# Approximate values from a learned model for materials that may not exist

* ScPO4 (I41/a), interstitial O, in the growth that favours it most: ML-r2SCAN with HSE06 band edges (remark: further charges may be stable) formation energy with Fermi level in mid gap 4.00 eV
* AlSb3O9 (Cmcm), Al on Sb's site, in the growth that favours it most: ML-r2SCAN with HSE06 band edges (remark: further charges may be stable) formation energy with Fermi level in mid gap 3.10 eV
* AgCuIn2S4 (I-42m), Cr(Cu), at the allowed chemical potentials that minimize its formation energy: ML-r2SCAN with HSE06 band edges (remark: further charges may be stable) formation energy with Fermi level in mid gap 1.23 eV
* ordered Ti0.5Zr0.5O2 (P2_1), Ti(i), at the allowed chemical potentials that minimize its formation energy: ML-r2SCAN with HSE06 band edges (remark: further charges may be stable) formation energy with Fermi level in mid gap -1.49 eV
* MgZrN2 (R-3m), interstitial Mg, in the growth that favours it most: ML-r2SCAN with HSE06 band edges (remark: further charges may be stable) formation energy with Fermi level in mid gap 1.98 eV
* wolframite indium niobate, N(O), at the allowed chemical potentials that minimize its formation energy: ML-r2SCAN with HSE06 band edges (remark: further charges may be stable) formation energy with Fermi level in mid gap 2.37 eV
* CaNbO4 (P-1), Sn(Nb): an ML model of the study of a defect (r2SCAN, against HSE06's band edges) (remark: further charges may be stable) defect's formation energy in mid-gap, under the growth that favours it -0.46 eV
* Cs9AsTe3 (P2/m), N(As), at the allowed chemical potentials that minimize its formation energy: ML-r2SCAN with HSE06 band edges (remark: further charges may be stable) formation energy with Fermi level in mid gap 1.65 eV
* NbVO5 (C2/m), H(i), at the allowed chemical potentials that minimize its formation energy: ML-r2SCAN with HSE06 band edges (remark: further charges may be stable) formation energy with Fermi level in mid gap -0.77 eV
* AgAlSiS4 (I-4), Al(Si), at the allowed chemical potentials that minimize its formation energy: ML-r2SCAN with HSE06 band edges (remark: further charges may be stable) formation energy with Fermi level in mid gap -0.16 eV
* Ag6MgS4 (P42/nmc), Bi on S's site: an ML model of the study of a defect (r2SCAN, against HSE06's band edges, with one trapped carrier's self-interaction removed) (remark: further charges may be stable) defect's formation energy in mid-gap, under the growth that favours it 2.14 eV
* stannite Ag2CdSnS4, H(i), at the allowed chemical potentials that minimize its formation energy: ML-r2SCAN+rVV10 with HSE06 band edges (remark: further charges may be stable) formation energy with Fermi level in mid gap 1.05 eV
* K2Ca6Si4O15 (P2/c), La(Ca), at the allowed chemical potentials that minimize its formation energy: ML-r2SCAN with HSE06 band edges (remark: further charges may be stable) formation energy with Fermi level in mid gap -0.46 eV
* Ba3AlInP4 (P-4m2), Ba on In's site, in the growth that favours it most: ML-r2SCAN with HSE06 band edges (remark: further charges may be stable) formation energy with Fermi level in mid gap 2.10 eV
* lutetium tantalate (P2/c), Hf(Lu), at the allowed chemical potentials that minimize its formation energy: ML-r2SCAN with HSE06 band edges (remark: further charges may be stable) formation energy with Fermi level in mid gap -1.32 eV
* Ba2ZrO4 (I4/mmm), interstitial Ni: an ML model of the study of a defect (r2SCAN, against HSE06's band edges) (remark: further charges may be stable) defect's formation energy in mid-gap, under the growth that favours it 2.20 eV
* NaSnP (P63mc), interstitial Al: an ML model of the study of a defect (r2SCAN+rVV10, against HSE06's band edges) (remark: further charges may be stable) defect's formation energy in mid-gap, under the growth that favours it 3.26 eV
* ordered ZnSe0.8S0.2 (R3m), P(S), at the allowed chemical potentials that minimize its formation energy: ML-r2SCAN with HSE06 band edges (remark: further charges may be stable) formation energy with Fermi level in mid gap 0.27 eV
* Sr2CaAl2P4 (C2/m), V(Sr), at the allowed chemical potentials that minimize its formation energy: ML-r2SCAN+rVV10 with HSE06 band edges (remark: further charges may be stable) formation energy with Fermi level in mid gap 1.91 eV
* SnSe2 (P-3m1), In on Sn's site: an ML model of the study of a defect (r2SCAN+rVV10, against HSE06's band edges) (remark: further charges may be stable) defect's formation energy in mid-gap, under the growth that favours it 0.58 eV
* K2YNpTe4 (P2/m), V(Te), at the allowed chemical potentials that minimize its formation energy: ML-r2SCAN+rVV10 with HSE06 band edges (remark: further charges may be stable) formation energy with Fermi level in mid gap 1.27 eV
* AgZnGaTe3 (Cm), Sn on Zn's site, in the growth that favours it most: ML-r2SCAN+rVV10 with HSE06 band edges (remark: further charges may be stable) formation energy with Fermi level in mid gap 1.15 eV
* aluminum vanadate (P-1), Cr(V), at the allowed chemical potentials that minimize its formation energy: ML-r2SCAN with HSE06 band edges (remark: further charges may be stable) formation energy with Fermi level in mid gap 0.76 eV
* MgNi3O4 (Pmn2_1), Ni(i), at the allowed chemical potentials that minimize its formation energy: ML-r2SCAN with HSE06 band edges (remark: further charges may be stable) formation energy with Fermi level in mid gap 3.65 eV
* LaV3O9 (P2_1/m), Mo(V), at the allowed chemical potentials that minimize its formation energy: ML-r2SCAN with HSE06 band edges (remark: further charges may be stable) formation energy with Fermi level in mid gap -0.39 eV
* Cu2CdSiTe2S2 (Fmm2), Li(i), at the allowed chemical potentials that minimize its formation energy: ML-r2SCAN with HSE06 band edges (remark: further charges may be stable) formation energy with Fermi level in mid gap 1.14 eV
* SrBaSi (Pnma), Ba(i), at the allowed chemical potentials that minimize its formation energy: ML-r2SCAN with HSE06 band edges (remark: further charges may be stable) formation energy with Fermi level in mid gap 1.84 eV
* LiAlSi2As4 (I-4), Mg on Li's site: an ML model of the study of a defect (r2SCAN, against HSE06's band edges) (remark: further charges may be stable) defect's formation energy in mid-gap, under the growth that favours it 0.32 eV
* InAlTe3 (Cc), Ga(Al), at the allowed chemical potentials that minimize its formation energy: ML-r2SCAN+rVV10 with HSE06 band edges (remark: further charges may be stable) formation energy with Fermi level in mid gap 0.07 eV
* Ca2HfO4 (Pbam), interstitial Li, in the growth that favours it most: ML-r2SCAN with HSE06 band edges (remark: further charges may be stable) formation energy with Fermi level in mid gap -0.35 eV
* Ca3Al5Sb2P5 (P-4m2), Zn(i): an ML model of the study of a defect (r2SCAN, against HSE06's band edges) (remark: further charges may be stable) defect's formation energy in mid-gap, under the growth that favours it 1.55 eV
* silicon oxide phosphate (R-3), Cl(O), at the allowed chemical potentials that minimize its formation energy: ML-r2SCAN with HSE06 band edges (remark: further charges may be stable) formation energy with Fermi level in mid gap 2.27 eV